Learned estimates of DFT results for known or invented materials (not first-principles results)

Calculations on the interface of Al0.75Ga0.25As0.6875Sb0.3125 with In0.0625Al0.9375As0.6875P0.3125, strained to GaAs (001) with ML-HSE06 + SOC (remark: this method failed a lab check) yield a valence-band offset (Al0.75Ga0.25As0.6875Sb0.3125 minus In0.0625Al0.9375As0.6875P0.3125) of 0.81 eV.
Calculations on PbSnO3/CaSnO3 on BiScO3(001) with an ML model of a dielectric-dependent hybrid + SOC (remark: this method failed a lab check) yield a valence-band offset (PbSnO3 minus CaSnO3) of 1.25 eV.